Estimates, from a fitted model

For each compound: ML-estimated shear modulus [GPa]; ML-estimated melting temperature T_m [K]
AlBV, 140 2100
Pd₅Zr₃, 39 1700
Ag6In5, 19 650
MoPtSi, 100 1800
Cu₃GdO₇Pb₂ (Pmmm), 49 1400
CeI3S0.36O8.64, 21 960
As₂CaO₈Zn₂, 26 1400
GeZn₂, 36 790
FeLu₃O₆, 73 2200
ClSb₂Te₄Y, 18 1000
VZr, 25 1700
H₂O₂Sr, 20 1000
BrO₄Sr, 21 990
CoSn₀.₈Al₀.₂, 73 1300
Hf₂Sc₃ (P6₃/mmc), 36 1700
Mg₁.₉Cd₀.₁Si₀.₇₉Sn₀.₂Sb₀.₀₁, 42 1200